Machine-learning estimates, not calculations

compound  theory  remark  work of separation [J/m²]
P-43m Cu3TaSe4 (100)/Pnma LaBO3 (100) interface  estimated r2SCAN+rVV10  -  0.71
Cmcm SnSe (111)/R-3 BaSnF6 (01-12) interface  estimated r2SCAN+rVV10  -  0.35
Fm-3m ThO2 (111)/I-42d CaGeN2 (110) interface  estimated r2SCAN+rVV10  -  1.23
Cmc21 Ag2GeS3(110) on F-43m TbNiSb(110)  estimated r2SCAN+rVV10  -  1.6
R-3m Th3N4 (0001)/P-4m2 AlInP2 (100) [zincblende (110)] interface  estimated r2SCAN+rVV10  -  1.68
Ba (110)/MgCO3 (10−14)  estimated r2SCAN+rVV10  this method failed a lab check: a work of adhesion's change between two substrates  0.69
Pm-3m LaZn(100) on F-43m CdTe(110)  estimated r2SCAN+rVV10  this method failed a lab check: work of separation  1.63
P-6m2 LiPd (0001)/Pm-3m PrHg (111) interface  estimated r2SCAN+rVV10  -  2.48
C2/m Pt3Si (11-1)/Pm-3m ZrIr3 (100) interface  estimated r2SCAN+rVV10  -  4.54
Ccce AuSn4 (010)/Fm-3m ZrC (100) interface  estimated r2SCAN+rVV10  -  1.77
Cmcm YSi (001)/R3m NiS (11-20) interface  estimated r2SCAN+rVV10  -  2.48
P41212 TeO2 (110)/Fm-3m HgF2 (111) interface  estimated r2SCAN+rVV10  -  0.71
I41md NbAs (101)/P-6m2 TaN (10-10) interface  estimated r2SCAN+rVV10  -  1.83
P63/m Nb3S4 (10-10)/F-43m InP (110) interface  estimated r2SCAN+rVV10  this method failed a lab check: work of separation  1.18
I4/m Nb5Se4 (100)/C2/m Zn2V2O7 (110) interface  estimated r2SCAN+rVV10  this method failed a lab check: work of separation  0.76
Fm-3m Co2MnAl(111) on Pbam Ru5Si3(010)  estimated r2SCAN+rVV10  -  4.78
Fm-3m Rb2S (111)/I4/mmm Sr2TiO4 (001) interface  estimated r2SCAN+rVV10  -  0.27
P63/mmc Zr (10-11)/P63/mmc Tm (0001) interface  estimated r2SCAN+rVV10  -  2.88
Fd-3m PrMg2 (100)/P63/mmc C (0001) interface  estimated r2SCAN+rVV10  -  0.92
P6/mmm YCu5 (10-10)/Fm-3m Pb (100) interface  estimated r2SCAN+rVV10  -  1.7
P6/mmm NbAu2 (10-10)/Pnma NiSi (001) interface  estimated r2SCAN+rVV10  -  3.88
Zr (0001)/MgWO4 (−111)  estimated r2SCAN+rVV10  this method failed a lab check: a work of adhesion's change between two substrates  2.86
Pm-3m VRh3 (110)/P6/mmm ZrB2 (10-11) interface  estimated r2SCAN+rVV10  -  4.53
Tl (0001)/CaSnO3 (001)  estimated r2SCAN+rVV10  this method failed a lab check: a work of adhesion's change between two substrates  0.77